Estimates for ideal, clean interfaces

{"formula": "Pm-3m NdCd(100) on P63/mcm Sc5Si3(10-10)", "xc": "estimated r²SCAN+rVV10", "work of separation (WoS) [J/m^2]": 2.3}
{"formula": "Pnma PdSi(101) on Pm-3m Ti3AlC(100)", "xc": "estimated r²SCAN+rVV10", "work of separation (WoS) [J/m^2]": 3.1}
{"formula": "cubic AlAs(100) on top of tetragonal HfO2(001)", "xc": "estimated r²SCAN+rVV10", "work of separation (WoS) [J/m^2]": 1.4}
{"formula": "Pm-3m BaSnO3(110) on P4/nmm LaOF(100)", "xc": "estimated r²SCAN+rVV10", "work of separation (WoS) [J/m^2]": 1.8}